# Approximate values from a learned model for known or invented materials (not simulated directly)

tetragonal La$_3$Zr$_3$Sb$_8$Pt$_8$ [I-42m] by ML-HSE06 -> predicted VBM–CBM gap 0.07 eV
orthorhombic K$_4$ZrSb$_3$Te$_4$ [Pnma] by ML-HSE06 -> predicted VBM–CBM gap 0.99 eV
rhombohedral cadmium nickel oxide (CdNi$_4$O$_8$) [R-3m] by ML-HSE06 -> predicted VBM–CBM gap 1.43 eV
tetragonal copper molybdenum selenide (Cu$_2$MoSe$_4$) [I-42m] by an ML model of an optimally tuned hybrid with spin-orbit coupling -> predicted VBM–CBM gap 1.70 eV
orthorhombic ordered Mg$_{0.25}$Zn$_{0.75}$Ag [Pmm2] by ML-HSE06 -> predicted VBM–CBM gap 0.00 eV
monoclinic strontium zinc gallium antimonide (Sr$_5$Zn$_4$GaSb$_9$) [Cc] by ML-HSE06 -> predicted VBM–CBM gap 0.34 eV
AuInCr4S8 [F-43m] by ML-HSE06 -> predicted VBM–CBM gap 1.26 eV
orthorhombic CdGe$_{11}$S$_{12}$ [Pmc2$_1$] by ML-HSE06 -> predicted VBM–CBM gap 1.64 eV